Estimated by a model fitted to DFT

Compound; System; Theory; Migration enthalpy [eV]
TaC; Nb_Ta bound to a nearest-neighbour Ta vacancy, rock-salt; surrogate r2SCAN; 5.05